Within ML-RPBE, the Zn<sub>5</sub>In<sub>5</sub>Sn<sub>2</sub>Au<sub>12</sub> (10-1) surface [P2/m, monoclinic] is found to have a RPBE adsorption energy of C of 4.2 eV.
Within ML-r2SCAN, Fr3Rb2Br3Cl2F10 [Ima2] is found to have a hole mass of 10 m_0.
the interface of In<sub>0.4375</sub>Al<sub>0.5625</sub>As<sub>0.5625</sub>Sb<sub>0.4375</sub> with Al<sub>x</sub>Ga<sub>1−x</sub>Sb (x = 0.0625) on a (110) GaSb substrate was studied in ML-HSE06 + SOC (remark: this method failed a lab check), where its CBO (Al<sub>0.0625</sub>Ga<sub>0.9375</sub>Sb relative to In<sub>0.4375</sub>Al<sub>0.5625</sub>As<sub>0.5625</sub>Sb<sub>0.4375</sub>) equals 0.1 eV.
Within ML-r2SCAN+rVV10 with HSE06 band edges, corundum-type Ga<sub>2</sub>O<sub>3</sub>(0001) with a CuAu(101) overlayer is found to have a Schottky barrier height for electrons of 2.0 eV.
Within ML-r2SCAN, the Ti<sub>4</sub>WRh<sub>3</sub> (112) surface [P4/mmm, tetragonal] is found to have an E<sub>ads</sub> of OH (r2SCAN) of -2.2 eV.
Within ML-r2SCAN with HSE06 band edges, an IrTe<sub>2</sub> contact to Ge(111) (remark: this method failed a lab check) is found to have a Schottky barrier height for electrons of 0.6 eV.
Within ML-r2SCAN+rVV10 with HSE06 band edges, single-layer GaS contacted by Pb(111) (remark: this method failed a lab check) is found to have a Schottky barrier height for electrons of 0.5 eV.
I4/mmm La2O2Te(101) on Fm-3m ThO2(110) was studied in ML-r2SCAN+rVV10 with HSE06 band edges, where its VBO (La<sub>2</sub>O<sub>2</sub>Te relative to ThO<sub>2</sub>) equals 2.7 eV.
the interface of In<sub>0.1875</sub>Al<sub>0.125</sub>Ga<sub>0.6875</sub>As with AlAs<sub>1−x</sub>P<sub>x</sub> (x = 0.625) on a (001) InP substrate was studied in ML-HSE06 + SOC (remark: this method failed a lab check), where its CBO (AlAs<sub>0.375</sub>P<sub>0.625</sub> relative to In<sub>0.1875</sub>Al<sub>0.125</sub>Ga<sub>0.6875</sub>As) equals 0.1 eV.
Within ML-HSE06, Ti<sub>2</sub>Sb<sub>2</sub>S<sub>7</sub> [Imm2, orthorhombic] is found to have an estimated band gap E<sub>g</sub> of 1.2 eV.
the interface of In<sub>0.625</sub>Al<sub>0.375</sub>As<sub>0.6875</sub>Sb<sub>0.3125</sub> with In<sub>0.6875</sub>Al<sub>0.3125</sub>As<sub>0.875</sub>Sb<sub>0.125</sub> on a (110) In<sub>0.5625</sub>Ga<sub>0.4375</sub>As substrate was studied in ML-HSE06 + SOC (remark: this method failed a lab check), where its VBO (In<sub>0.625</sub>Al<sub>0.375</sub>As<sub>0.6875</sub>Sb<sub>0.3125</sub> relative to In<sub>0.6875</sub>Al<sub>0.3125</sub>As<sub>0.875</sub>Sb<sub>0.125</sub>) equals 0.2 eV.
Within ML-r2SCAN+rVV10, single-layer Bi<sub>2</sub>Te<sub>3</sub> contacted by Mg(10-10) is found to have an unrelaxed interfacial cleavage energy of 0.8 J/m2.